These notes report only estimates from a machine-learned model of what the named methods would give, not calculations or measurements. Some random noise has been added.

The total binding energy (energy released on assembling the neutral cluster from isolated neutral defects) obtained with ML-estimated HSE06 for a vacancy whose nearest neighbours include three Bi and one Se in germanium is 7.0 eV.
The ML-estimated HSE06 number for the pair binding energy of the O_i defect directly beside Ca on the Si sublattice in Si (remark: all defects neutral) is 1.50 eV.
The table lists the ML-estimated HSE06 defect binding energy (pair and separate parts all uncharged, positive means bound) for Ba on the Ge sublattice and the Au_Ge substitutional defect side by side in SiGe as about 0.8 eV.
For a system consisting of a pair of adjacent defects in SiGe, ordered as zinc blende (the real alloy is random) comprising Ga substituting for Si and the Co interstitial (remark: all defects neutral), the ML-estimated HSE06 pair binding energy is 1.05 eV.
The interstitial trapping energy (energy before capture minus energy after, neutral charge states throughout) for the B_i defect bound to the SbV complex in Si (Fd-3m), according to ML-estimated HSE06, is 6.70 eV.
At the ML-estimated HSE06 level, the pair binding energy (energy of the isolated neutral defects minus that of the neutral pair) for a single Ag atom replacing Si paired with substitutional Li at nearest-neighbour distance in Si is 1.58 eV.
The ML-estimated HSE06 number for the total vacancy-dopant binding energy of a cluster of one Sb and three P substituted next to a vacancy in Ge (remark: all defects neutral) is 6.1 eV.
Density functional theory with ML-estimated HSE06 puts the trapping energy (energy released when the neutral cluster binds one more neutral interstitial) for an extra Pd atom between lattice sites added to a complex of one vacancy and one Si on adjoining lattice sites in Ge at 3.62 eV.
For a system consisting of the defect in germanium made by adding the Mo interstitial to a vacancy decorated with one Si on adjacent substitutional sites, the ML-estimated HSE06 trap binding energy (last interstitial only, all species neutral, positive if trapped) is 3.49 eV.
Next is a vacancy with one Ga on neighbouring lattice sites in Ge with an extra Pt atom between lattice sites attached, where ML-estimated HSE06 puts the trapping energy (energy released when the neutral cluster binds one more neutral interstitial) at 4.3 eV.
[ML-estimated HSE06] The neutral complex binding energy for the first-neighbour pair formed by the Ti interstitial and one Re atom in place of a host Si atom in silicon is 2.30 eV.
In this work, the binding energy (separated minus paired, all defects neutral) for substitutional Cu with a substitutional Ag atom as its nearest neighbour in germanium at the ML-estimated HSE06 level is 0.81 eV.
The ML-estimated HSE06 number for the complex binding energy (sum of the two neutral formation energies minus that of the neutral pair) of a pair of adjacent defects in germanium comprising a substitutional Ru atom and Na on the Ge sublattice is 1.6 eV.
System: an extra W atom between lattice sites held at a vacancy whose nearest neighbours include three C in silicon; functional: ML-estimated HSE06; neutral-interstitial binding energy: about 3.6 eV.
